RhSi–CdS(0001) interface by ML-r²SCAN -> specific interface energy γ_i 1.40 J/m2
ZrOs2–AlN(000-1) interface by ML-r²SCAN -> specific interface energy γ_i 1.87 J/m2
Pt2Sn3 on ZnO(000-1) by ML-r²SCAN -> specific interface energy γ_i 1.15 J/m2
BeCu–InAlP2(110) interface by ML-r²SCAN -> specific interface energy γ_i 1.19 J/m2
Rh2Ge on SiGe(001) by ML-r²SCAN -> specific interface energy γ_i -0.09 J/m2
GdSi–GaN(0001) interface by ML-r²SCAN -> specific interface energy γ_i 0.55 J/m2
Sr5Si3 on 3C-SiC(001) by ML-r²SCAN -> specific interface energy γ_i 1.56 J/m2
Mg–CdSe(10-10) interface by ML-r²SCAN -> specific interface energy γ_i -1.17 J/m2
Nb3Pt–ZnSe(001) interface by ML-r²SCAN -> specific interface energy γ_i 0.82 J/m2
Hf2Ga–GaN(000-1) interface by ML-r²SCAN -> specific interface energy γ_i -1.83 J/m2
Sc5Sn3–BAs(001) interface by ML-r²SCAN -> specific interface energy γ_i -0.10 J/m2
MgRh–Ga2AsP(110) interface by ML-r²SCAN -> specific interface energy γ_i 0.06 J/m2
Y2C–β-Ga2O3(100) interface by ML-r²SCAN -> specific interface energy γ_i -5.91 J/m2
ScRh–AlGaAs2(110) interface by ML-r²SCAN -> specific interface energy γ_i 0.52 J/m2
TiB–ZnSe(001) interface by ML-r²SCAN -> specific interface energy γ_i 0.94 J/m2
PtSn–InAs(100) interface by ML-r²SCAN -> specific interface energy γ_i 0.79 J/m2
HfZn2–Si(100) interface, with segregated Ge by ML-r²SCAN -> specific interface energy γ_i 0.59 J/m2
Pt3Sn–GaAs(100) interface by ML-r²SCAN -> specific interface energy γ_i 0.29 J/m2
RhSi on AlGaN2(000-1) by ML-r²SCAN -> specific interface energy γ_i 1.68 J/m2
Ti2Pd3 on InGaP2(001) by ML-r²SCAN -> specific interface energy γ_i -0.02 J/m2
NiSb–O-terminated diamond(100) interface by ML-r²SCAN -> specific interface energy γ_i -0.99 J/m2
SnP3–α-Ga2O3(0001) interface by ML-r²SCAN -> specific interface energy γ_i 0.87 J/m2
Ru2Si–ZnO(000-1) interface by ML-r²SCAN -> specific interface energy γ_i 0.82 J/m2
WSi2 on Cd2SeTe(001) by ML-r²SCAN -> specific interface energy γ_i 2.00 J/m2
Ti3Pt on CdSe(000-1) by ML-r²SCAN -> specific interface energy γ_i -0.30 J/m2
PdSn on c-BN(001) by ML-r²SCAN -> specific interface energy γ_i 5.04 J/m2
Mo3Ge–β-Ga2O3(100) interface by ML-r²SCAN -> specific interface energy γ_i 1.65 J/m2
MoNi3–AlSb(001) interface by ML-r²SCAN -> specific interface energy γ_i 0.48 J/m2
YIr–GaN(000-1) interface by ML-r²SCAN -> specific interface energy γ_i 0.97 J/m2
Nb3Pb–CdZnTe2(110) interface by ML-r²SCAN -> specific interface energy γ_i 0.74 J/m2
CuTe–BAs(110) interface by ML-r²SCAN -> specific interface energy γ_i 1.04 J/m2
Zr5Si3–ZnTe(110) interface by ML-r²SCAN -> specific interface energy γ_i 0.65 J/m2